Learned estimates of DFT results (not calculations):

Calculations on Zr4Zn4InAg3Au8 in I-4m2 with ML-DFT-r2SCAN yield a predicted energy gap of 0.00 eV.